Surrogate-model predictions

Compound; Functional; Remark; Interface separation energy [J m⁻²]
P6222 NbSi2 (0001)/Pm-3m TlBr (110) interface; ML-estimated r²SCAN+rVV10; this method failed a lab check: work of separation; 0.95
Im-3 IrAs3 (110)/Pm-3m RbCaF3 (110) interface; ML-estimated r²SCAN+rVV10; -; 0.61
Fm-3m VN (100)/P-6m2 LiPd (0001) interface; ML-estimated r²SCAN+rVV10; -; 1.82
P63/mmc Nb2GaC (0001)/R-3m LiCoO2 (0001) interface; ML-estimated r²SCAN+rVV10; this method failed a lab check: work of separation; 0.81